Estimated by a model fitted to DFT

1. HfSiO4 [I41/amd], Be on Si's site next to Zr on Hf's site: ML-predicted HSE06 (remark: shallow levels aren't counted) ε(-/2-) − Ev 1.62 eV
2. 4H-silicon carbide, Cl–N complex (Cl_Si–N_i): ML-HSE06 (remark: shallow levels aren't counted) ε(+/0) − Ev 1.98 eV
3. alpha-quartz silica [P3221], F–K complex (F_O–K_i): ML-HSE06 (remark: shallow levels aren't counted) ε(2+/0) − Ev 3.86 eV
4. rutile titanium dioxide, C–vacancy complex (C_O–Va_O): surrogate HSE06 (remark: shallow levels aren't counted) ε(8+/6+) − Ev 1.88 eV
5. monoclinic zirconia [P21/c], vacancy–C complex (Va_O–C_i): surrogate HSE06 (remark: shallow levels aren't counted) ε(6+/4+) − Ev 2.04 eV
6. rhombohedral LaAlO3 [R-3c], Li on La's site next to Si on La's site: ML-HSE06 (remark: shallow levels aren't counted) ε(+/-) − Ev 0.72 eV
7. carbon (C) [Fd-3m], Be–Mn complex (Be_C–Mn_i): ML-predicted HSE06 (remark: shallow levels aren't counted) ε(+/0) − Ev 2.5 eV
8. sapphire (alumina), vacancy–O complex (Va_Al–O_i): estimated HSE06 (remark: shallow levels aren't counted) ε(3-/5-) − Ev 5.18 eV
9. 2H-tungsten disulfide, Al–F complex (Al_W–F_i): ML-estimated HSE06 (remark: shallow levels aren't counted) ε(2-/3-) − Ev 1.08 eV
10. MgO [Fm-3m], Ge on Mg's site next to Sr on Mg's site: estimated HSE06 (remark: shallow levels aren't counted) ε(0/2-) − Ev 6 eV
11. tetragonal germanium dioxide, In–Si complex (In_Ge–Si_Ge): ML-predicted HSE06 (remark: shallow levels aren't counted) ε(+/0) − Ev 0.04 eV
12. zinc-blende SiGe, P–N complex (P_Si–N_i), ordered alloy: ML-estimated HSE06 (remark: shallow levels aren't counted) ε(+/0) − Ev 0.09 eV
13. beta-gallium oxide, Ge–K complex (Ge_Ga–K_Ga): surrogate HSE06 (remark: shallow levels aren't counted) ε(0/-) − Ev 1.25 eV
14. silicon (Si), defect pair of substitutional Pd and interstitial vanadium: ML-HSE06 (remark: shallow levels aren't counted) ε(0/-) − Ev 0.93 eV
15. monoclinic HfO2 [P21/c], F on O's site next to interstitial Cr: surrogate HSE06 (remark: shallow levels aren't counted) ε(5+/4+) − Ev 0.87 eV
16. gallium antimonide (GaSb), Fe–Mg complex (Fe_Ga–Mg_Ga): ML-predicted HSE06 (remark: shallow levels aren't counted) ε(-/2-) − Ev 0.19 eV
17. h-BN [P63/mmc], Y on B's site next to a vacancy of N: ML-predicted HSE06 (remark: shallow levels aren't counted) ε(2+/+) − Ev 0.01 eV
18. aluminum nitride (AlN), Ge–K complex (Ge_Al–K_i): surrogate HSE06 (remark: shallow levels aren't counted) ε(0/-) − Ev 5.43 eV
19. IGZO (InGaZnO4) [P2/m], Be–vacancy complex (Be_In–Va_In), ordered alloy: estimated HSE06 (remark: shallow levels aren't counted) ε(3-/4-) − Ev 2.25 eV
20. cubic yttrium oxide, Ga–K complex (Ga_O–K_i): ML-HSE06 (remark: shallow levels aren't counted) ε(0/2-) − Ev 5.53 eV
21. β-silicon nitride [P63/m], P–Zr complex (P_N–Zr_Si): surrogate HSE06 (remark: shallow levels aren't counted) ε(0/-) − Ev 4.13 eV
22. cuprite cuprous oxide, Ba–Ni complex (Ba_Cu–Ni_i): ML-HSE06 (remark: shallow levels aren't counted) ε(2+/+) − Ev 0.27 eV
23. zinc oxide (ZnO), Sn–N complex (Sn_Zn–N_i): estimated HSE06 (remark: shallow levels aren't counted) ε(2+/+) − Ev 0.46 eV
24. gallium arsenide (GaAs), In–Cr complex (In_Ga–Cr_i): ML-estimated HSE06 (remark: shallow levels aren't counted) ε(2+/+) − Ev 0.11 eV
25. α-calcium fluoride, vacancy–Co complex (Va_Ca–Co_i): ML-predicted HSE06 (remark: shallow levels aren't counted) ε(0/-) − Ev 5.15 eV
26. hexagonal La2O3 [P-3m1], Si on La's site next to Sn on La's site: ML-estimated HSE06 (remark: shallow levels aren't counted) ε(2-/4-) − Ev 4.84 eV
27. germanium (Ge), N–O complex (N_i–O_i): ML-estimated HSE06 (remark: shallow levels aren't counted) ε(+/0) − Ev 0.61 eV
28. gallium nitride (GaN), Fe–Mn complex (Fe_Ga–Mn_Ga): ML-HSE06 (remark: shallow levels aren't counted) ε(0/-) − Ev 1.59 eV
29. aluminum arsenide (AlAs), B–vacancy complex (B_Al–Va_Al): estimated HSE06 (remark: shallow levels aren't counted) ε(0/-) − Ev 0.7 eV
30. sinoite (disilicon dinitride oxide), Cu–vacancy complex (Cu_Si–Va_Si): ML-predicted HSE06 (remark: shallow levels aren't counted) ε(0/-) − Ev 1.69 eV
31. HZO (HfZrO4) [Pc], Ti–Fe complex (Ti_Zr–Fe_i), ordered alloy: ML-predicted HSE06 (remark: shallow levels aren't counted) ε(3+/2+) − Ev 1.82 eV